Estimates for ideal, clean interfaces

We ran ML-r²SCAN+rVV10 on the MnSb(10-11)/ScPd3(100) interface and found that its work of separation is 2.81 J/m2.
When the FeRh(110)/Cu(100) interface is calculated with ML-r²SCAN+rVV10, the work of separation is 3.95 J/m2.
We ran ML-r²SCAN+rVV10 on the RhTe(10-10)/CaCrO4(101) interface (remark: this method failed a lab check: work of separation) and found that its work of separation is 0.47 J/m2.
When the NbC(100)/Co2Si(001) interface is calculated with ML-r²SCAN+rVV10, the work of separation is 2.88 J/m2.